Estimates, from a fitted model

Each compound, then its ML-estimated lowest direct gap [electron volts]
Na3Zn3In7S15: 2.80
FeSi4As4: 1.01
NaCrP2Se5: 1.39
NbP3N2O7: 3.87
Bi2ZnSe4: 1.02
SmGaO3: 6.31
In4GeAs2S: 0.94
cubic lutetium scandate (LuScO3) (space group Ia-3): 6.14